# Learned estimates of DFT results for possibly hypothetical materials

C10H17N3O6 (P-1, No. 2) was studied in ML-r²SCAN+rVV10, where its electron effective mass m* equals 9.4 m_e.